intermetallic Ba5YZn6 (#65) by ML-r2SCAN meta-GGA → elastic constant (C33) 46 GPa